# Output of a DFT surrogate for known or invented materials (not simulated directly)

When Na3Co3Ge6O16 in P21 is calculated with ML-r2SCAN+U (remark: without LO-TO splitting), the maximum zone-center phonon frequency (no LO-TO splitting) is 864 cm-1. When Ce4Y11S22 in C2/m is calculated with ML-DFT (r2SCAN) (remark: without LO-TO splitting), the maximum zone-center phonon frequency (no LO-TO splitting) is 334 cm-1. When DyHSe in P$\bar{6}$m2 is calculated with ML-DFT (r2SCAN) (remark: without LO-TO splitting), the maximum zone-center phonon frequency (no LO-TO splitting) is 1087 cm-1. We ran ML-r2SCAN+U on magnesium manganese(III) oxide in P2$_1$ (remark: without LO-TO splitting) and found that its maximum zone-center phonon frequency (no LO-TO splitting) is 662 cm-1. We ran ML-r2SCAN+rVV10 on C12H14ZnNb4O5 in Cm (remark: without LO-TO splitting) and found that its maximum zone-center phonon frequency (no LO-TO splitting) is 3191 cm-1. When MgSiP2 in I-42d is calculated with ML-HSEsol (remark: without LO-TO splitting), the maximum zone-center phonon frequency (no LO-TO splitting) is 493 cm-1. We ran ML-r2SCAN+rVV10 on Lu$_2$CdSe$_4$ in Fd$\bar{3}$m (remark: without LO-TO splitting) and found that its maximum zone-center phonon frequency (no LO-TO splitting) is 220 cm-1. When Zn8PtTe7 in R-3 is calculated with ML-DFT (r2SCAN) (remark: without LO-TO splitting), the maximum zone-center phonon frequency (no LO-TO splitting) is 205 cm-1.